Crystal	Theory	Remark	Result
β-Al0.75In0.5Ga0.75O3/β-Ga2O3 on β-Al0.25Ga1.75O3(010)	an ML model of a dielectric-dependent hybrid + spin-orbit coupling	this method failed a lab check	VBM of β-Al0.75In0.5Ga0.75O3 relative to β-Ga2O3 0.08 eV
amorphous Te25Ga13Se62	ML-r2SCAN+D3	a learned potential made the glass	estimated bandgap energy with band tails omitted 1.13 eV
monolayer PdSe2 on VS2	ML-r2SCAN+rVV10 with HSE06 band edges	this method failed a lab check	φBn 1.64 eV
Pd5B2(100) on top of InGaAs2(100) [zincblende (110)]	ML-r2SCAN+rVV10 with HSE06 band edges	this method failed a lab check	φBn 0.13 eV